Neural-network predictions for materials that may not exist

Within ML-r²SCAN+rVV10, a TiRu(100) [Pm-3m]/MnGa(001) [P4/mmm] junction is found to have a work function of TiRu minus that of MnGa of -0.04 eV.

LaZnBi<sub>2</sub> (P-1, no. 2) was studied in ML-r²SCAN+rVV10, where its ε<sub>2</sub>^inter(5 eV) equals 7.52.

TiB2O5 (Pbcn) was studied in ML-r2SCAN, where its Debye temperature (Θ<sub>D</sub>) equals 654 K.

La<sub>4</sub>AlC<sub>3</sub> (P6<sub>3</sub>/mmc, no. 194) was studied in ML-r2SCAN, where its phonon free energy F<sub>ph</sub>(100 K) equals 32.9 meV/atom.